ML estimates (not first-principles results)

[ML-r2SCAN+rVV10 with HSE06 band edges] tetragonal Ga2AsP(001) [zincblende (100)]/tetragonal Ga2AsP(100) [zincblende (110)], fit 2: valence band offset of the film with respect to the substrate = -0.10 eV
[ML-r2SCAN+rVV10 with HSE06 band edges] rock-salt lithium fluoride (100)/tetragonal Ba2HfS4(001): valence band offset of the film with respect to the substrate = -4.73 eV
[ML-r2SCAN+rVV10 with HSE06 band edges] P63mc BeO(10-10) on Fm-3m PbS(100), fit 2: valence band offset of the film with respect to the substrate = -3.79 eV
[ML-r2SCAN+rVV10 with HSE06 band edges] orthorhombic bismuth indate (110)/cubic SnF3(100): valence band offset of the film with respect to the substrate = 0.32 eV
[ML-r2SCAN+rVV10 with HSE06 band edges] P-3m1 ZrS2(0001) on R-3m LaCuO2(01-12): valence band offset of the film with respect to the substrate = -0.42 eV
[ML-r2SCAN+rVV10 with HSE06 band edges] P63mc CdS(0001)B on F-43m BAs(110): valence band offset of the film with respect to the substrate = -1.46 eV
[ML-r2SCAN+rVV10 with HSE06 band edges] orthorhombic calcium titanate (010)/orthorhombic cobalt sulfarsenide (010): valence band offset of the film with respect to the substrate = -0.91 eV
[ML-r2SCAN+rVV10 with HSE06 band edges] tetragonal magnesium fluoride (110)/c-BN(110): valence band offset of the film with respect to the substrate = -4.19 eV